Machine-learning estimates for known or invented materials (not calculations).

Formula  Method  Unrelaxed work of separation W_sep [J m-2]
graphite/monolayer GeSe  ML-r2SCAN+rVV10  0.4
Pt3Sn(111)/monolayer Sb2Te3  ML-r2SCAN+rVV10  1.3